Machine-learning estimates for real and hypothetical materials (not simulated directly).

[ML-DFT-r2SCAN] Cd in Cu at 500 K: ΔG_seg (bulk → GB) = -0.5 eV